Estimates for ideal, clean interfaces

[surrogate r2SCAN+rVV10] Fm-3m Ir(100) on P21/m Pt6Si5(001): work of separation = 5.1 J m-2
[surrogate r2SCAN+rVV10] film of Cr₃C(011) on Ru₅Si₃(010): work of separation = 5.2 J m-2
[surrogate r2SCAN+rVV10] film of As₂Te₃(100) on AlF₃(0001): work of separation = 0.2 J m-2
[surrogate r2SCAN+rVV10] film of Pd(111) on Sr₂PdO₃(001) (remark: this method failed a lab check: work of separation): work of separation = 1 J m-2
[surrogate r2SCAN+rVV10] film of LiPd(0001) on Pd₃P₂S₈(0001) (remark: this method failed a lab check: work of separation): work of separation = 0.9 J m-2
[surrogate r2SCAN+rVV10] I-42m Cu2ZnGeSe4(101) on I-42d CuAlSe2(101): work of separation = 1.2 J m-2
[surrogate r2SCAN+rVV10] film of ScGe(001) on MgAu(110): work of separation = 1.6 J m-2
[surrogate r2SCAN+rVV10] film of YPd₃(111) on Li(111): work of separation = 2 J m-2
[surrogate r2SCAN+rVV10] Fm-3m AcH2(111) on C2/m Pt3Si(110): work of separation = 2.9 J m-2
[surrogate r2SCAN+rVV10] film of CdP₂(110) on ZnO(101̄0): work of separation = 1 J m-2
[surrogate r2SCAN+rVV10] film of Au(100) on Cs₂S(100) (remark: this method failed a lab check: work of separation): work of separation = 0.5 J m-2
[surrogate r2SCAN+rVV10] film of Zr₅Si₃(101̄0) on TbMg(100): work of separation = 2.8 J m-2
[surrogate r2SCAN+rVV10] Fd-3m HfMo2(110) on P21/m HfS3(001) (remark: this method failed a lab check: work of separation): work of separation = 2.9 J m-2
[surrogate r2SCAN+rVV10] film of cubic La(111) on TiO₂(110) [P4₂/mnm] (remark: this method failed a lab check: work of separation): work of separation = 2.7 J m-2
[surrogate r2SCAN+rVV10] film of ScGe(111) on Ti₅Al₂C₃(0001): work of separation = 3.3 J m-2
[surrogate r2SCAN+rVV10] film of PdGe(011) on CaTe(100) (remark: this method failed a lab check: work of separation): work of separation = 0.6 J m-2
[surrogate r2SCAN+rVV10] film of BaB₂O₄(112̄0) on MgO(100): work of separation = 0.8 J m-2
[surrogate r2SCAN+rVV10] Pbam Pb3O4(100) on P42/mnm CoF2(100): work of separation = 0.7 J m-2
[surrogate r2SCAN+rVV10] film of MnBi(101̄0) on BaSiO₃(001) (remark: this method failed a lab check: work of separation): work of separation = 0.3 J m-2
[surrogate r2SCAN+rVV10] P63/mcm Zr5Al3C(10-11) on R-3m Sr2NI(10-14) (remark: this method failed a lab check: work of separation): work of separation = 1.6 J m-2
[surrogate r2SCAN+rVV10] film of SiC(110) [F4̄3m] on AgLaOS(001): work of separation = 1.7 J m-2
[surrogate r2SCAN+rVV10] film of V₃Sb(110) on HfIr₃(111): work of separation = 5.3 J m-2
[surrogate r2SCAN+rVV10] film of TaB₂(101̄2) on Cu₃Sn(001): work of separation = 2.8 J m-2
[surrogate r2SCAN+rVV10] film of Li(111) on AlF₃(0001) (remark: this method failed a lab check: work of separation): work of separation = 1.7 J m-2